Machine-learning estimates, not calculations

Within ML-r2SCAN+rVV10, orthorhombic W2C(101) grown on tetragonal VNi3(001) is found to have a work of separation of 5.3 J/m².

monoclinic CuAl(001) grown on cubic ErAs(100) was studied in ML-r2SCAN+rVV10, where its work of separation equals 1.83 J/m².

Within ML-r2SCAN+rVV10, cubic NdMg2(100) grown on cubic Ti2C(100) is found to have a work of separation of 2.33 J/m².

tetragonal MoO2(100) grown on orthorhombic MoP2(010) was studied in ML-r2SCAN+rVV10, where its work of separation equals 1.37 J/m².